Predictions of a model fitted to DFT for known or invented materials:

1. film of orthorhombic NiSi (001) on zircon-type NbBO4 (110): ML-r²SCAN+rVV10 with HSE06 band edges (remark: this method failed a lab check) barrier height Φ_Bn 0.50 eV
2. film of hexagonal Ru (0001) on tetragonal SrHCl (001): ML-r²SCAN+rVV10 with HSE06 band edges (remark: this method failed a lab check) barrier height Φ_Bn 2.01 eV